Estimated by a model fitted to DFT

[ML-predicted r²SCAN+rVV10] Tl(0001) deposited on Ti-terminated Ti₅Si₃(101̄1) (remark: this method has passed no lab check, and failed one on pairs that react): work of separation = 1.8 J m⁻²
[ML-predicted r²SCAN+rVV10] HfC(100) [Fm3̄m]/Ti₃AlN(100) [Pm3̄m]: work of separation = 2.39 J m⁻²
[ML-predicted r²SCAN+rVV10] HfGe₂(001) [Cmcm]/Sb₂Te(0001) [P3̄m1]: work of separation = 0.73 J m⁻²
[ML-predicted r²SCAN+rVV10] KAs(001) [P2₁2₁2₁]/Ca₃AsN(100) [Pnma]: work of separation = 0.67 J m⁻²
[ML-predicted r²SCAN+rVV10] Pmmn RuB2(001) on Pnma BiCuS2(001) (remark: this method failed a lab check: work of separation): work of separation = 1.94 J m⁻²
[ML-predicted r²SCAN+rVV10] Nb₂AlC(0001) [P6₃/mmc]/NiSi₂(110) [Fm3̄m]: work of separation = 4.45 J m⁻²
[ML-predicted r²SCAN+rVV10] TiAl₃(001) [I4/mmm]/ZnGeAs₂(110) [I4̄2d] (remark: this method failed a lab check: work of separation): work of separation = 2.16 J m⁻²
[ML-predicted r²SCAN+rVV10] Rh(110) [Fm3̄m]/HfGeTe₄(010) [Cmc2₁] (remark: this method failed a lab check: work of separation): work of separation = 2.21 J m⁻²
[ML-predicted r²SCAN+rVV10] NbAs(001) [I4₁md]/ScPt₃(100) [Pm3̄m]: work of separation = 4.42 J m⁻²
[ML-predicted r²SCAN+rVV10] TiB₂(101̄1) [P6/mmm]/NbPd₃(001) [I4/mmm]: work of separation = 4.64 J m⁻²
[ML-predicted r²SCAN+rVV10] P63/mmc Ta4AlC3(0001) on Pnnm RuAs2(001) (remark: this method failed a lab check: work of separation): work of separation = 4.16 J m⁻²
[ML-predicted r²SCAN+rVV10] P63/mmc Ta2GaC(0001) on Pnma SrRuO3(010): work of separation = 4.91 J m⁻²
[ML-predicted r²SCAN+rVV10] Cu₃Sn(100) [Pmmn]/HoTl(111) [Pm3̄m]: work of separation = 2.01 J m⁻²
[ML-predicted r²SCAN+rVV10] YIr₂(110) [Fd3̄m]/Pt₂Si(101) [I4/mmm]: work of separation = 3.85 J m⁻²
[ML-predicted r²SCAN+rVV10] LaZn₅(0001) [P6/mmm]/Cu₂GeTe₃(121) [Imm2]: work of separation = 1.64 J m⁻²
[ML-predicted r²SCAN+rVV10] LaMg(110) [Pm3̄m]/PbTiO₃(210) [P4mm] (remark: this method failed a lab check: work of separation): work of separation = 2.64 J m⁻²